Output of a DFT surrogate (not first-principles results)

When non-crystalline HfSiTeSe (atomic ratio Hf:Si:Te:Se = 21:19:51:9) is calculated with ML-r2SCAN with HSE06's shift (remark: a learned potential made the glass; this method failed a lab check), the estimated Eg (Tauc) is 1.3 eV.
We ran ML-r2SCAN with HSE06's shift on non-crystalline Hf32.5Si2.8O52.3N12.3 (remark: a learned potential made the glass; this method failed a lab check) and found that its estimated Eg (Tauc) is 4.1 eV.